Surrogate-model predictions (not calculations)

At the ML-r²SCAN level, Ti3VAl2N2 (P3m1) shows a lightness (L*) of 76.1.
According to ML-r²SCAN, Sc4CoCu2Zn (R-3m) has a hyperbolic spectral bandwidth Δ(ħω) of 0.000 eV.
At the ML-r2SCAN + spin-orbit coupling level, Cs3NaMo2S8 (P-3m1) shows a spin-splitting coefficient α for conduction electrons of 0.0000 eV Å.
According to ML-DD-r2SCANH with spin-orbit coupling, Ra15NaCa2Sb7O7 (Pm) has an excess of the smallest direct bandgap over the fundamental bandgap at the DD-r2SCANH level of 0.015 eV.